{"formula": "Mg3(AlH4)3(AlO3)", "sg": "Cmc21", "xc": "ML-DFT (r2SCAN)", "static k value": 6.6}
{"formula": "KAg2PSe4", "sg": "I-4", "case": "H interstitial (H_i)", "xc": "an ML model of the study of a defect (r2SCAN, against HSE06's band edges)", "remark": "further charges may be stable", "defect formation enthalpy at mid-gap EF under the growth conditions most favourable to the defect [eV]": 1.41}
{"formula": "SnRhW2Ti2", "sg": "R3", "xc": "ML-DFT (r2SCAN)", "predicted bandgap [eV]": 0.00}
{"formula": "CoAl on AlGaN2(0001)", "xc": "ML-DFT (r2SCAN)", "areal energy density of the interface [J m-2]": 1.76}